{"formula": "Fm-3m KH(100)/P42/mnm SnO2(100) interface, lattice match 2", "xc": "ML-r²SCAN+rVV10", "interface dipole (ID) [eV]": -1.87}
{"formula": "Pca21 HfO2(100)/R-3m Ba3P2O8(0001) interface", "xc": "ML-r²SCAN+rVV10", "interface dipole (ID) [eV]": 1.98}
{"formula": "F-43m CdSe(100)/Fm-3m CsH(100) interface", "xc": "ML-r²SCAN+rVV10", "interface dipole (ID) [eV]": 2.70}
{"formula": "Im-3m Ta(111)/F-43m GaAs(111)A interface, lattice match 2", "xc": "ML-r²SCAN+rVV10", "interface dipole (ID) [eV]": -0.52}